Estimates from a network trained on simulations (not simulated directly).

Calculations on the (11-23) surface of Hf2SiP (P63/mmc) with ML-DFT (r2SCAN) yield an E_surf of 1.71 J/m2.
Calculations on the Sb(0001)–sinoite-type Si2N2O(110) interface with ML-r2SCAN+rVV10 (remark: this method failed a lab check) yield a work of interfacial separation per unit area of 0.53 J/m2.
With ML-r2SCAN+rVV10, we obtain for glassy Si0.78Mg0.22O1.004N0.517 (remark: a learned potential made the glass) an energy of formation of -2.26 eV atom⁻¹.
With ML-DFT (r2SCAN), we obtain for TiTaAlC (P-42m) an average linear thermal expansion coefficient at 300 K of 6.2 10⁻⁶/K.
Calculations on a neutral vacancy on the barium sublattice in triclinic Ba1 Mo2 O6 (P-1) (Ba-rich) with ML-DFT (r2SCAN) yield a ΔE_f of 6.52 eV.
With ML-r2SCAN with HSE06's shift, we obtain for glassy (La2O3)0.43(Al2O3)0.32(Sc2O3)0.25 (remark: a learned potential made the glass; this method failed a lab check) a predicted Tauc gap of 5.52 eV.
With ML-DFT (r2SCAN), we obtain for tetragonal Mg3 O5 Te1 Yb2 (P4/mmm) a plasma energy of 1.48 eV.
With an ML model of a dielectric-dependent hybrid+SOC, we obtain for β-AlGaO3/β-Al0.5In0.25Ga1.25O3, (010) orientation, at the in-plane lattice constant of β-Al0.75In0.25GaO3 (remark: this method failed a lab check) an E_c(β-Al0.5In0.25Ga1.25O3) - E_c(β-AlGaO3) of -0.87 eV.
With ML-HSE06+SOC, we obtain for In0.3125Ga0.6875As0.75Sb0.25/InAlAs (37.5% In), (001) orientation, at the in-plane lattice constant of GaSb (remark: this method failed a lab check) an E_v(In0.3125Ga0.6875As0.75Sb0.25) - E_v(In0.375Al0.625As) of 0.46 eV.
With ML-r2SCAN+U, we obtain for NiPb3O6 (Cmmm) an E_f of -1.08 eV atom⁻¹.
With ML-hybrid DFT (HSE06), we obtain for orthorhombic Ba1 Cl8 Sn3 (Pmma) a predicted band gap of 3.55 eV.
Calculations on rhombohedral Pb7 S3 Se10 Sn6 (R3) with ML-r2SCAN+rVV10 yield a bulk modulus B of 41.0 GPa.
Calculations on a tetragonal Mg4 Ru1(110) slab (I4/m) with ML-DFT (PBEsol) yield an E_surf of 0.95 J/m2.
With ML-DFT (r2SCAN), we obtain for the (151) surface of Th2Ti3Ga3Ge2B2 (Cmmm) a work function Φ of 3.78 eV.
Calculations on a trigonal Mo1 Sc2 Zr3(11-22) slab (P-3m1) with ML-DFT (r2SCAN) yield an E_surf of 1.61 J/m2.
With ML-DFT (r2SCAN), we obtain for tetragonal Mg1 Pd9 Ta2 (P4/mmm) a plasma energy of 2.17 eV.
Calculations on crystalline BiZrN2 on amorphous ZrO2 with ML-DFT (r2SCAN) (remark: a learned potential made the glass) yield a work of separation W_sep without relaxation of 1.65 J/m2.
With ML-r2SCAN+U, we obtain for monoclinic BrH4NaNiP2O7·3H2O (Cc) (remark: without LO-TO splitting) a highest phonon wavenumber at q = 0 (without LO–TO splitting) of 3732 1/cm.
Calculations on Sr0.5Pb0.5Hf0.75Sn0.25O3/Ba0.5Ca0.5TiO3, (001) orientation, at the in-plane lattice constant of NaNbO3 with an ML model of a dielectric-dependent hybrid+SOC (remark: this method failed a lab check) yield an E_c(Ba0.5Ca0.5TiO3) - E_c(Sr0.5Pb0.5Hf0.75Sn0.25O3) of -1.21 eV.
With ML-DFT (r2SCAN), we obtain for Ti5Ge3/Ge(110) an interfacial energy of 0.85 J/m2.
Calculations on Ir2Si/ZnS(001) with ML-DFT (r2SCAN) yield an interfacial energy of 1.36 J/m2.
Calculations on Pnma SrH2(011) on P63/mmc InGaO3(11-20) with ML-r2SCAN+rVV10 (remark: this method failed a lab check) yield an interface separation energy of 1.79 J/m2.
With ML-r2SCAN+U, we obtain for tetragonal Cd7 Cu16 O32 Pt1 (I-4) a predicted band gap of 0.31 eV.
With ML-DFT (r2SCAN), we obtain for orthorhombic Au1 Er3 N1 (Immm) an electrical resistivity at 300 K of 74 micro-ohm cm.
Calculations on glassy (SiO2)0.61(TiO2)0.39 with ML-r2SCAN+rVV10 (remark: a learned potential made the glass) yield a density of 2.68 g/cm^3.
Calculations on tetragonal Hf1 O4 Sn1 (I-4m2) with ML-DFT (r2SCAN) yield a m_h of 2.87 m₀.
With ML-DFT (r2SCAN), we obtain for a tetragonal Ag2 Cd1 La2(100) slab (P4/mbm) a work function Φ of 3.47 eV.
With ML-r2SCAN+rVV10 with HSE06 band edges, we obtain for Ca2GeO4(101) with a Ti2InN(0001) overlayer (remark: this method failed a lab check) a Schottky barrier to the conduction band of 0.45 eV.
Calculations on CuAl2 on Ge(110) with ML-r2SCAN with HSE06 band edges (remark: this method failed a lab check) yield a Schottky barrier to the conduction band of 0.60 eV.
With ML-DFT (r2SCAN), we obtain for monoclinic Ag3 S2 Se2 V1 (P2_1) a predicted band gap of 0.77 eV.
Calculations on rhombohedral Ge1 Si3 Y4 (R3) with ML-DFT (r2SCAN) yield an E_f of -0.87 eV atom⁻¹.
Calculations on BaCr on amorphous Al2O3 with 7 O/nm² between them with ML-DFT (r2SCAN) (remark: a learned potential made the glass) yield a work of separation W_sep without relaxation of 2.11 J/m2.